Machine-learning estimates, not calculations

[ML-predicted hybrid DFT (HSE06)] monoclinic hafnium oxide [P2_1/c, no. 14], rhenium substituting for hafnium paired with a chromium interstitial (remark: shallow levels aren't counted): (4+/3+) thermodynamic transition level below the conduction band edge = 3.76 eV